Neural-network predictions for real and hypothetical materials (not calculations).

VNi3P3 in Cm, monoclinic; ML-r2SCAN+rVV10; cohesive energy per atom 4.92 eV atom⁻¹